Estimates, from a fitted model

# ML-estimated elastic constant C12 [GPa]; ML-estimated atomic volume Ω [Å³]; ML-estimated Debye temperature [kelvin]; ML-estimated hardness [gigapascals]; ML-estimated shear modulus [GPa]
In₂Ta is 77 22 239 3.23 52
Ti0.93V0.07 is 80 17.3 353 2.56 38.8
Br₆GeK₂ is 12 31 144 0.84 6.6
RuSi₂ is 120 13.8 600 12.4 114
SSb is 18 25 202 1.00 15.5
LaNO4 is 53 13.1 343 1.91 26.2
Cd₀.₈₄Zn₀.₁₆O is 110 12.5 351 4.32 49.1
LiO3Cl is 16 12.7 352 1.62 15.5
TiC₀.₇₇₃₅N₀.₁₃₆₅ is 120 10.6 899 27.6 195
Zr₀.₉₂La₀.₀₈ is 60 24 243 2.20 31.6
InCl3 is 10 27 166 0.68 7.8
Ce₀.₃₂Li₀.₆₈Pd is 55 16.9 234 2.96 28.6
NbY is 61 24 240 1.27 29.5
LaP₃ is 44 21 314 5.1 34.8
AlB₂Ni₂Tb is 100 12.4 495 11.4 92
Al0.7Pt3.3 is 220 14.7 257 3.19 78